CaZr2TeO8 [Cmmm], Fe on O's site by ML-DD-RSH-CAM (remark: further charges may be stable) => E(+/0) - E_VBM 4.08 eV
SnCdRb2S4 [I-4], (1 3 0)-oriented surface by ML-DFT-r2SCAN => specific surface energy 0.35 J/m²